Estimated by a model fitted to DFT

When the Hf_Al-Be_i pair in alpha-Al2O3 [R-3c] is calculated with surrogate HSE06 (remark: shallow levels aren't counted), the transition level for +3/+1 relative to the VBM is 4.84 eV.
We ran ML-predicted HSE06 on Lu on Hf's site next to a vacancy of Hf in monoclinic HfO2 [P21/c] (remark: shallow levels aren't counted) and found that its transition level for 0/-1 relative to the VBM is 1.1 eV.
We ran estimated HSE06 on Y substituting for Zr paired with a vacant Zr site at nearest-neighbour distance in Hf0.5Zr0.5O2 in hafnia's polar orthorhombic form, with Hf and Zr in alternate (001) planes and found that its binding energy (positive if they attract) (Y_Zr(0) + v_Zr(0) → Y_Zr–v_Zr(0)) is 0.87 eV.
When the H interstitial and one Cd atom in place of a host C atom side by side in 4H-SiC is calculated with estimated HSE06, the binding energy (positive if they attract) (Cd_C(-1) + H_i(+1) → Cd_C–H_i(0)) is 1.94 eV.
When bromine migration by the interstitial mechanism in GaAs [F-43m] (zinc-blende, charge +3) is calculated with ML-HSE06, the migration barrier is 1.69 eV.
When substitutional Mg on the Si site paired with Cu at an interstitial site at nearest-neighbour distance in α-quartz SiO2 [P3221] is calculated with ML-estimated HSE06 (remark: shallow levels aren't counted), the ε(+2/+1) referenced to the valence band edge is 0.37 eV.
We ran surrogate HSE06 on Mn on Ga's site next to interstitial Mn in wurtzite GaN [P63mc] (remark: shallow levels aren't counted) and found that its transition level below conduction band (+2/+1) is 2.24 eV.
We ran ML-predicted HSE06 on a complex of the Lu_Al substitutional defect and substitutional Mn on the Al site at nearest-neighbour separation in wurtzite AlN and found that its binding energy, neutral complex from neutral partners is 0.2 eV.
We ran ML-estimated HSE06 on interstitial Zn [0] in C [Fd-3m] (diamond-cubic) and found that its migration energy is 1.75 eV.